Machine-learning estimates, not calculations

{"formula": "Fm-3m InTe(100) on Immm CsO(010)", "xc": "ML-predicted r2SCAN+rVV10", "remark": "this method failed a lab check: work of separation", "W_sep [J/m^2]": 0.49}
{"formula": "CrB-type NiB(010) grown on cubic ScNiSb(110)", "xc": "ML-predicted r2SCAN+rVV10", "remark": "this method failed a lab check: work of separation", "W_sep [J/m^2]": 2.31}
{"formula": "β-Co(110) grown on orthorhombic Ag3PS4(100)", "xc": "ML-predicted r2SCAN+rVV10", "remark": "this method failed a lab check: work of separation", "W_sep [J/m^2]": 1.89}
{"formula": "Fm-3m Al(111) on Fm-3m TbAs(100)", "xc": "ML-predicted r2SCAN+rVV10", "W_sep [J/m^2]": 1.16}
{"formula": "NaCl-type ThP(100) grown on FeB-type ZrGe(110)", "xc": "ML-predicted r2SCAN+rVV10", "W_sep [J/m^2]": 1.59}
{"formula": "NiAl(110) on ZrN(001) (rock salt structure)", "xc": "ML-predicted r2SCAN+rVV10", "remark": "this method has passed no lab check, and failed one on pairs that react", "W_sep [J/m^2]": 2.36}
{"formula": "hexagonal Hf5Ge3(10-10) grown on cubic AlP(110)", "xc": "ML-predicted r2SCAN+rVV10", "remark": "this method failed a lab check: work of separation", "W_sep [J/m^2]": 2.61}
{"formula": "P4/mbm Hf3Ge2(110) on I4/mcm Mo5Si3(100)", "xc": "ML-predicted r2SCAN+rVV10", "W_sep [J/m^2]": 4.25}
{"formula": "orthorhombic Ir3Si4(100) grown on hexagonal Dy(0001)", "xc": "ML-predicted r2SCAN+rVV10", "W_sep [J/m^2]": 3.74}
{"formula": "tetragonal YSi2(001) grown on cubic Laves phase ZrW2(111)", "xc": "ML-predicted r2SCAN+rVV10", "W_sep [J/m^2]": 4.41}
{"formula": "CuAu-type NbIr(101) grown on trigonal Ho2O2Se(01-11)", "xc": "ML-predicted r2SCAN+rVV10", "remark": "this method failed a lab check: work of separation", "W_sep [J/m^2]": 1.8}
{"formula": "hexagonal AuSn(0001) grown on orthorhombic KCuO2(010)", "xc": "ML-predicted r2SCAN+rVV10", "remark": "this method failed a lab check: work of separation", "W_sep [J/m^2]": 0.35}
{"formula": "P-4m2 InGaP2(100) [zincblende (110)] on R-3m KErS2(10-14)", "xc": "ML-predicted r2SCAN+rVV10", "W_sep [J/m^2]": 0.62}
{"formula": "hexagonal Zr5Ge3(10-10) grown on α-Al(100)", "xc": "ML-predicted r2SCAN+rVV10", "W_sep [J/m^2]": 3.35}
{"formula": "WC-type ZrTe(11-20) grown on cubic Pd3Sn(100)", "xc": "ML-predicted r2SCAN+rVV10", "W_sep [J/m^2]": 2.6}
{"formula": "R-3m RbHoS2(0001) on R-3m RbNdS2(0001)", "xc": "ML-predicted r2SCAN+rVV10", "W_sep [J/m^2]": 1.2}